Formula	Symmetry	System	Method	Ionization potential (IP) [eV]
Li2BeO2	Ibam	(211)-oriented surface	ML-r²SCAN	4.72